Approximate values from a learned model (not first-principles results):

CuGe2O5 (space group P21/m) | ML-r²SCAN+U | elastic constant (C66) 36.2 GPa